Learned estimates of DFT results for real and hypothetical materials:

compound, space group, theory, ΔHf [eV per atom]
Co1 F1 Mn1 O4 Sb1, Cc, ML-r2SCAN+U, -1.82
BaRu2Bi2, I4/mmm, ML-r2SCAN, -0.16
As2 K2 Zr1, Ibam, ML-r2SCAN, -0.83
Al1 Ga1 Se1, I4/mmm, ML-r2SCAN+rVV10, -0.35
Ga1 In2 N3, P6₁, ML-r2SCAN, -0.23
Ba2OAtF, C2/m, ML-r2SCAN+rVV10, -3.01
As1 Mn1 O1 Sc1, P4/nmm, ML-r2SCAN, -1.97
Cu4 Ga4 Ir1 Mn2 Pt1, R3m, ML-r2SCAN, -0.29
Ge1 I1 S2 Sb1, P321, ML-r2SCAN+rVV10, -0.29
Cs1 H2 I1 S1, P3̄, ML-r2SCAN+rVV10, -0.79
Ir4 Mn1 Ti3, P4/mmm, ML-r2SCAN, -0.85
Bi3 N1 S1 Se2, P1̄, ML-r2SCAN+rVV10, -0.28
PdPt9In2, R-3m, ML-r2SCAN, -0.27
Au1 Ga16 Nb5 W3 Y4, I4̄2m, ML-r2SCAN, -0.42
C3 S1 Se4 Y8, R3̄m, ML-r2SCAN, -1.65
Al3 O1 Y6, Cmc2₁, ML-r2SCAN+rVV10, -0.88